Estimates from a network trained on simulations for real and hypothetical materials (not simulated directly).

ML-HSE06 predicts that C3S2O2F3 (P1) has a n of 1.67.
ML-r2SCAN gives Al2MoV (P4/mmm) a mean-field transition temperature TMF of 538 K.
ML-r2SCAN+SOC predicts that AlSr2BaP3 (P1) has a VB spin splitting of 0.13 meV.
ML-r2SCAN+U predicts that Fe3ReCd4O12 (Im-3m) has a transverse elastic wave velocity vt of 3.20 km s⁻¹.
ML-r2SCAN+rVV10 and r2SCAN predicts that BaSrMgSbAs (Cmc21) has a hydrostatic piezoelectric strain coefficient (magnitude) of 2.96 pC/N.
ML-r2SCAN gives IrSbS (Pca21) a largest effective e31 of a substrate-clamped film of 0.150 C/m2.
ML-r2SCAN gives Al9Si2Ni10As (P4/mmm) a C11 of 250 GPa.
ML-r2SCAN and r2SCAN+rVV10 gives Sb5P6Se5S17 (Imma) a n of 2.80.